Approximate values from a learned model for materials that may not exist (not first-principles results)

We ran ML-r²SCAN+rVV10 on trigonal Rb2GdScTe4 (P-3m1) and found that its hole mass is 0.57 m_e.
When a (0001) slab of rhombohedral Zr2Se (R-3m) is calculated with ML-r²SCAN+rVV10, the work function is 4.64 eV.